Sr4RhBi2 [R-3m]
functional: ML-r2SCAN+rVV10
cohesive energy: 3.4 eV/atom

EuLaZnTaN4 [I-4]
functional: ML-r2SCAN
cohesive energy: 5.6 eV/atom

BiIrO3 [P1]
functional: ML-r2SCAN
cohesive energy: 4.6 eV/atom

AgIn12Ga6 [R-3]
functional: ML-r2SCAN
cohesive energy: 2.5 eV/atom

LaHTe [P-6m2]
functional: ML-r2SCAN+rVV10
cohesive energy: 4.5 eV/atom

Ir6In5Ga [Cmmm]
functional: ML-r2SCAN
cohesive energy: 5.0 eV/atom

Ba3Fe4O12 [Im-3m]
functional: ML-r2SCAN
cohesive energy: 4.9 eV/atom

Au8MgIn2 [C2/m]
functional: ML-r2SCAN
cohesive energy: 3.3 eV/atom